Ca3OS2 (P-3m1) by ML-r²SCAN and r²SCAN+rVV10 => static dielectric constant 11.8
KLiThS3 (Cmcm) by ML-r²SCAN+rVV10 => electron effective mass 1.04 m_e